{"compound": "monoclinic BaNa2MgPb2F16", "space_group": "C2/m", "method": "ML-DFT (r2SCAN)", "electron effective mass m* [m_0]": 3.4}
{"compound": "Ta2NbP", "space_group": "Cmcm", "method": "ML-DFT (PBEsol)", "bulk modulus B0 [GPa]": 229}
{"compound": "amorphous SiO2/HfO2 with a mixed-oxide dipole layer (50% Rb, 50% Te)", "method": "ML-DFT (r2SCAN)", "remark": "a learned potential made the glass; this method failed a lab check; the HfO2 is largely crystalline", "change in threshold voltage [V]": -1.433}
{"compound": "monoclinic Ni15InAlSi7O32", "space_group": "Cm", "method": "ML-r2SCAN+U", "electron effective mass m* [m_0]": 6.0}
{"compound": "triclinic Ti3Fe4SnGeO16", "space_group": "P1", "method": "ML-r2SCAN+U", "remark": "without LO-TO splitting", "highest phonon wavenumber at q = 0 (without LO–TO splitting) [cm⁻¹]": 787}
{"compound": "orthorhombic Cu5Si3(1 1 1)", "space_group": "Cmcm", "method": "ML-DFT (r2SCAN)", "electron work function [eV]": 4.61}
{"compound": "InAlSb (In fraction 0.0625)–indium phosphide heterointerface, strained to InAs0.625Sb0.375 (001)", "method": "ML-HSE06+SOC", "remark": "this method failed a lab check", "barrier height for holes going from In0.0625Al0.9375Sb to InP [eV]": 0.30}
{"compound": "BaZr0.5Ti0.5O3–lead zirconate heterointerface, strained to NdScO3 (001)", "method": "an ML model of a dielectric-dependent hybrid+SOC", "remark": "this method failed a lab check", "barrier height for electrons going from BaZr0.5Ti0.5O3 to PbZrO3 [eV]": 0.09}